Output of a DFT surrogate for possibly hypothetical materials.

Calculations on Al3AuPdNiZr3 in P-6 with ML-r²SCAN yield a plasma frequency of 2.59 eV.
With ML-r²SCAN, we obtain for Pt3Ni5W4 in I4/mmm a plasma frequency of 3.77 eV.
With ML-r²SCAN, we obtain for AgSrBa4 in P21/m a plasma frequency of 1.39 eV.
Calculations on RuSc2B2 in Pnnm with ML-r²SCAN yield a plasma frequency of 3.12 eV.